According to ML-HSE06, Sb substituting for S in HgS (space group #216) (remark: further charges may be stable) has a transition level ε(+1/0) measured from the VBM of 0.34 eV.